Machine-learning estimates, not calculations

polar orthorhombic HfO2, W_Hf substitution next to a V_Hf vacancy by ML-HSE06 (remark: shallow levels aren't counted) => ε(-3/-4) above the valence band maximum 4.37 eV
HfZrO4 (Pc), V_Hf-O_i complex, an ordered alloy by ML-HSE06 (remark: shallow levels aren't counted) => ε(-1/-2) above the valence band maximum 1.83 eV
4H-SiC (P63mc), selenium substituting for carbon paired with titanium at a silicon site by ML-estimated HSE06 (remark: shallow levels aren't counted) => energy of the +2/+1 transition above the valence band top 1.86 eV
wurtzite GaN, Ag on Ga's site next to Mn on Ga's site by ML-HSE06 (remark: shallow levels aren't counted) => transition level above valence band (0/-1) 1.25 eV
β-Ga2O3, W_Ga-Na_i pair by estimated HSE06 (remark: shallow levels aren't counted) => ε(+4/+3) − E_V 1.41 eV
theta-Al2O3, Fe substituting for Al paired with a Fe atom occupying an Al site by ML-estimated HSE06 (remark: shallow levels aren't counted) => energy of the +2/+1 transition above the valence band top 0.24 eV
monoclinic ZrO2, Fe in place of one Zr atom next to La replacing a Zr atom by ML-estimated HSE06 (remark: shallow levels aren't counted) => transition level above valence band (-1/-2) 1.71 eV